amorphous Al66Si34 oxynitride with 47% N / ML-r2SCAN+rVV10 (remark: a learned potential made the glass) / Young's modulus: 188 GPa
amorphous Si0.52Ba0.42Al0.06O0.857N0.462 / ML-r2SCAN+rVV10 (remark: a learned potential made the glass) / Young's modulus: 69 GPa
amorphous Si43Al43Cu14 oxide / ML-r2SCAN+rVV10 (remark: a learned potential made the glass) / Young's modulus: 93 GPa
amorphous Si0.87Al0.13O0.613N0.882 / ML-r2SCAN+rVV10 (remark: a learned potential made the glass) / Young's modulus: 187 GPa